Estimates for ideal, clean interfaces

Compound & Theory & Remark & Work of separation [J/m²] \\
\hline
cubic ZrN (100) on rhombohedral CsICl2 (01-12) & estimated r2SCAN+rVV10 & this method failed a lab check: work of separation & 1.58 \\
Pnma Cr3C2(001) on P6/mmm NbB2(0001) & estimated r2SCAN+rVV10 & - & 5.42 \\
P42/nmc Nb4O5(100) on I4/mmm Ca4P2O(110) & estimated r2SCAN+rVV10 & this method failed a lab check: work of separation & 1.46 \\
fcc Pd (111) on tetragonal SnO2 (110) & estimated r2SCAN+rVV10 & this method failed a lab check: work of separation & 1.62 \\
tetragonal GeO2 (100) on stannite Cu2CdGeTe4 (110) & estimated r2SCAN+rVV10 & - & 0.48 \\
P21/m HfTe3(001) on Pnma PdSi(101) & estimated r2SCAN+rVV10 & - & 0.88 \\
hexagonal La (0001) on trigonal CaMg2Bi2 (10-11) & estimated r2SCAN+rVV10 & this method failed a lab check: work of separation & 1.2 \\
bcc Nb (100) on hexagonal SrAgP (10-12) & estimated r2SCAN+rVV10 & this method failed a lab check: work of separation & 2.29 \\
R-3m B13C2(0001) on Pnnm FeP2(010) & estimated r2SCAN+rVV10 & this method failed a lab check: work of separation & 4.24 \\
CrB-type TaB (010) on perovskite LaLuO3 (100) & estimated r2SCAN+rVV10 & this method failed a lab check: work of separation & 2.77 \\
zircon-type ZrSiO4 (110) on tetragonal RbN3 (001) & estimated r2SCAN+rVV10 & - & 0.61 \\
Mg (0001) coating on Nb-terminated aluminium diboride-type NbB2 (0001) & estimated r2SCAN+rVV10 & this method has passed no lab check, and failed one on pairs that react & 3 \\
tetragonal FePd (101) on cubic CdTe (111)B & estimated r2SCAN+rVV10 & this method failed a lab check: work of separation & 1.51 \\
tetragonal NbAs (001) on orthorhombic Zr3AlN (001) & estimated r2SCAN+rVV10 & - & 3.68 \\
TiSi2 (010) [Cmcm] on β′-TaRu (101) & estimated r2SCAN+rVV10 & - & 4.16 \\
hexagonal La (0001) on cubic Co2MnGa (110) & estimated r2SCAN+rVV10 & - & 2.99 \\